# Surrogate-model predictions for possibly hypothetical materials

Task: estimate the ML model of a dielectric-dependent hybrid+SOC result for β-Ga2O3/β-Al0.25Ga1.75O3 on β-Al0.5In0.25Ga1.25O3(−201) (remark: this method failed a lab check).
Answer: electron barrier from the first layer into the second 0.17 eV

Task: estimate the ML-r2SCAN with HSE06's shift result for glassy Si32Al9O21.8N37.2 (remark: a learned potential made the glass; this method failed a lab check).
Answer: predicted Tauc gap 4.99 eV

Task: estimate the ML-r2SCAN+rVV10 result for Fd-3m ZrW2(111) on P63mc AlN(0001)A (remark: this method failed a lab check).
Answer: work of separation 5.07 J/m²

Task: estimate the ML-DFT-r2SCAN result for amorphous SiO2/HfO2 with an oxide layer of 75% Mo and 25% V (remark: a learned potential made the glass; this method failed a lab check; the HfO2 is largely crystalline).
Answer: threshold shift -0.240 V